Surrogate-model predictions

LaMg₂(100) (Fd3̄m)/rubidium telluride (110) (Fm3̄m) interface
functional: ML-estimated r2SCAN+rVV10
remark: this method failed a lab check: work of separation
work of separation: 0.5 J/m²

iridium monosilicide (101) (Pnma)/SrCaGe(001) (Pnma) interface
functional: ML-estimated r2SCAN+rVV10
remark: this method failed a lab check: work of separation
work of separation: 1.9 J/m²

lanthanum(110) (Fm3̄m)/molybdenum disulfide (0001) (P6₃/mmc) interface
functional: ML-estimated r2SCAN+rVV10
remark: this method failed a lab check: work of separation
work of separation: 1.2 J/m²

Nb₃B₂(111) (P4/mbm)/gold(110) (Fm3̄m) interface
functional: ML-estimated r2SCAN+rVV10
work of separation: 3.6 J/m²

samarium(0001) (P6₃/mmc)/molybdenum digermanide (001) (Pnma) interface
functional: ML-estimated r2SCAN+rVV10
work of separation: 3.5 J/m²

SiGe(110) (F4̄3m)/Sr₂Sn(100) (Pnma) interface
functional: ML-estimated r2SCAN+rVV10
work of separation: 1.5 J/m²

Im-3m Ta(110) on I-42d CuAlTe2(110)
functional: ML-estimated r2SCAN+rVV10
remark: this method failed a lab check: work of separation
work of separation: 2.3 J/m²

Ti₈C₅(0001) (R3̄m)/calcium(111) (Fm3̄m) interface
functional: ML-estimated r2SCAN+rVV10
work of separation: 2.6 J/m²

P4/nmm Ta2Se(001) on I4/mmm WSi2(001)
functional: ML-estimated r2SCAN+rVV10
work of separation: 1 J/m²

copper dialuminide (110) (I4/mcm)/CaO₂H₂(0001) (P3̄m1) interface
functional: ML-estimated r2SCAN+rVV10
remark: this method failed a lab check: work of separation
work of separation: 0.8 J/m²

MgAu(111) (Pm3̄m)/lanthanum oxide (011̄1) (P3̄m1) interface
functional: ML-estimated r2SCAN+rVV10
remark: this method failed a lab check: work of separation
work of separation: 1.1 J/m²

potassium(110) on an O-terminated PdCoO₂(0001) substrate
functional: ML-estimated r2SCAN+rVV10
remark: this method has passed no lab check, and failed one on pairs that react
work of separation: 2.7 J/m²

palladium diarsenide (111) (Pa3̄)/SrCaGe(001) (Pnma) interface
functional: ML-estimated r2SCAN+rVV10
remark: this method failed a lab check: work of separation
work of separation: 1.8 J/m²

lutetium stannate (110) (Fd3̄m)/barium zinc fluoride (010) (Cmc2₁) interface
functional: ML-estimated r2SCAN+rVV10
work of separation: 0.8 J/m²

P21/m NbSe3(10-1) on R-3m GaGeTe(0001)
functional: ML-estimated r2SCAN+rVV10
remark: this method failed a lab check: work of separation
work of separation: 0.2 J/m²

PaAs(100) (Fm3̄m)/MgBe₂N₂(101̄1) (P3̄m1) interface
functional: ML-estimated r2SCAN+rVV10
remark: this method failed a lab check: work of separation
work of separation: 0.6 J/m²

ErMg(111) (Pm3̄m)/HoHg(111) (Pm3̄m) interface
functional: ML-estimated r2SCAN+rVV10
work of separation: 2.9 J/m²

P4/mmm CuAu(110) on Cmcm HfGe2(010)
functional: ML-estimated r2SCAN+rVV10
work of separation: 2.8 J/m²

palladium monotelluride (0001) (P6₃/mmc)/tin selenide (100) (Pnma) interface
functional: ML-estimated r2SCAN+rVV10
remark: this method failed a lab check: work of separation
work of separation: 1 J/m²

tantalum nitride (101̄0) (P6̄2m)/alumina(011̄2) (R3̄c) interface
functional: ML-estimated r2SCAN+rVV10
remark: this method failed a lab check: work of separation
work of separation: 1.9 J/m²

niobium nitride (100) (Fm3̄m)/hafnium(0001) (P6₃/mmc) interface
functional: ML-estimated r2SCAN+rVV10
work of separation: 3.8 J/m²

zirconium disilicide (010) (Cmcm)/hafnium oxide (100) (P4₂/nmc) interface
functional: ML-estimated r2SCAN+rVV10
remark: this method failed a lab check: work of separation
work of separation: 1.8 J/m²

zinc gallate (111) (Fd3̄m)/ScAlN₂(100) (Pmc2₁) [wurtzite (11-20)] interface
functional: ML-estimated r2SCAN+rVV10
work of separation: 3.2 J/m²

zinc sulfide (110) (F4̄3m)/rubidium oxide (110) (Fm3̄m) interface
functional: ML-estimated r2SCAN+rVV10
work of separation: 1 J/m²